Neural-network predictions (not calculations).

With ML-r2SCAN+rVV10, we obtain for amorphous Si61Co25P14 oxynitride with 23% N (remark: a learned potential made the glass) a volumetric mass density of 2.98 g cm⁻³.

Calculations on In3O6Te (R-3) with ML-DFT (r2SCAN) yield a formation enthalpy of -1.41 eV per atom.

Calculations on C8In2Mn8NaTa (R-3m) with ML-DFT (r2SCAN) yield a predicted energy band gap of 0.00 eV.

Calculations on Ge and Te on each other's sites in GeHfTe (P4/nmm) (charge: 0) with ML-r2SCAN+rVV10 yield an energy cost of swapping two nearby atoms of 2.74 eV.